These calculated values have been blurred a little, so none is exact

approximate HSE06 run on ordered crystalline InGaZnO4, interstitial Ge (Ge_i) diffusion, q=+2 finished: migration barrier (along [0 1 0]) = 1.89 eV